* ZnGaSnSb3 [#44]: ML-r2SCAN+rVV10 elastic constant (C11) 95 GPa